Estimates, from a fitted model

For each compound: ML-estimated microhardness [GPa]; ML-estimated coefficient of thermal conductivity [W/(m K)]; ML-estimated highest Γ-point phonon frequency [cm⁻¹]; ML-estimated Young's modulus E [GPa]; ML-estimated bulk modulus B [GPa]
N6NiV2 12.6 14.4 1100 216 159
YC6 19.3 41.7 1700 249 142
HgPt2Se2.4S0.6 1.87 1.19 320 66 74
CdIn4Se7 1.83 1.50 240 40.6 34.2
CRh2 7.4 19.2 640 222 247
MgErCuS3 3.15 1.39 330 90 69
S2P 1.01 4.19 630 22.1 13.0
tetragonal SrFe2Ge2 (I4/mmm) 4.51 3.18 270 107 71
Ni1.72Rh0.28P 5.2 11.4 420 176 192
Ag9SmTe6 0.85 0.272 180 40.7 52
SrGa2SiS6 5.00 0.96 550 62 45.9
SrYCuS3 2.87 1.68 300 83 62
TeFeO4 7.9 5.00 820 154 111
Zr6Ni7Al16 9.4 15.2 420 227 135
Zr0.24Ta0.76B2 25.6 73 830 551 296
La3Al5O12 13.2 6.8 880 203 154
Gd1.98Lu0.02O3 7.9 4.99 590 154 132
Zr2Au3 3.24 17.2 190 143 146
Rb2Mn2CoSCl7 1.19 0.92 370 27.3 23.7
Ca0.6Zn0.4O 5.7 3.21 600 159 118
Sc35Mn15Ni50 6.0 16.7 310 145 127
EuZn3Ge14 4.41 8.6 260 97 68
Er2Fe3Si5 8.3 4.48 440 211 145
NLi4IO4 1.29 1.21 1200 48.0 34.6
SbAuS 1.91 1.30 310 42.7 38.3
FeCoPdPt 2.20 65 240 197 202
Nd(HCl)(BCl4)2Cl 1.12 0.84 1400 16.1 13.3
Nb2CrB1.9Hf0.1 21.9 34.9 660 454 254
GdAl2.94Ge0.06 3.46 19.2 330 121 75
Mn2GaB2 7.1 11.6 790 226 129
Ta0.9Re0.1 4.19 28.7 190 226 216
Ge2O3 6.1 8.6 810 70 37.2